However they are worded, all statements below give machine-learned estimates of the named method's results, not calculations or measurements. Some random noise has been added.

Estimated segregation energy (minimum dopant energy over interface sites minus its energy within the semiconductor) for interstitial Cr at the plane of contact between SiO₂ and Ge(001) (remark: an idealized interface; a learned potential made the glass) (ML-estimated DFT (r2SCAN)): about -1.22 eV.
Q: What is the ML-estimated hybrid DFT (HSE06) E_bind (neutral pair from neutral constituents, > 0 is attractive) for Ta on Ge's site next to interstitial Mn in diamond-cubic Ge (Fd-3m)? A: 1.8 eV.
System: a ruthenium–tantalum defect pair (Ru_Sn–Ta_i) in α-tin(II) oxide (P4/nmm); functional: ML-estimated hybrid DFT (HSE06); pairing energy (neutral pair from neutral constituents, positive if bound): 2.2 eV.
For a film of Ta(110) on Ta₂O₅(100) with 8.7 N atoms per square nanometre at the interface (remark: this method failed a lab check: a work of adhesion's change between two substrates), ML-estimated r2SCAN+rVV10 gives the relaxed work of separation (cost per unit area of detaching the film, with the impurity on the more favourable face) as 2.1 J/m2.
The value we adopt for the ML-estimated hybrid DFT (HSE06) binding energy (neutral pair from neutral constituents, isolated defects minus complex) of substitutional S on the O site neighboring substitutional Co on the Sn site in tetragonal SnO is about 0.99 eV.
The ML-estimated DFT (r2SCAN) value of the bulk-to-interface transfer energy (dopant energy at the best interface site minus that in the semiconductor) for one H atom in an interstitial position at the interface of Ge(110) with an overlayer of In (remark: an idealized interface) is -1.3 eV.
The entry for the interface between W(110) and baddeleyite-type HfO₂(1̄11) containing a sheet density of 6.9e14 P atoms per cm² (remark: not checked against measurements) records the ML-estimated DFT (r2SCAN) relaxed separation work (lower of the values for leaving the impurity on the film or on the substrate) as 0.46 J/m2.
In ML-estimated DFT (r2SCAN), the work of separation (relaxed separated slabs minus the joined interface, per unit area, with the impurity on its preferred side) associated with Ag(111) on Ta-terminated TaB₂(0001) with 0.67 ML of B between them (remark: not checked against measurements) is 2.7 J/m2.
